# ML estimates for possibly hypothetical materials (not simulated directly)

Calculations on MoV8Hf3 in P3m1, trigonal with ML-r2SCAN meta-GGA yield an interband ε_2 at 5 eV of 10.
Calculations on Nb5Mn2Ti5 in R-3m, rhombohedral with ML-r2SCAN meta-GGA yield an interband ε_2 at 5 eV of 12.
With ML-r2SCAN meta-GGA, we obtain for Ba4CoGa3 in P-62m an interband ε_2 at 5 eV of 4.0.
Calculations on Ga2Mn2TaCa in P-3m1, trigonal with ML-r2SCAN meta-GGA yield an interband ε_2 at 5 eV of 7.5.